Output of a DFT surrogate for possibly hypothetical materials

We ran ML-r2SCAN+rVV10 on amorphous Ge15Se80Sb5 (remark: a learned potential made the glass) and found that its Young's modulus is 13.4 GPa.